Estimates for ideal, clean interfaces

Al(111)/LiGa(110) was studied in ML-predicted r2SCAN+rVV10, where its interface separation energy equals 1.29 J/m2.